compound & functional & remark & mass per unit volume [g/cm3] \\
\hline
Al0.62La0.23P0.09Hf0.06O0.827N0.529 glass & ML-r2SCAN+rVV10 & a learned potential made the glass & 4.54 \\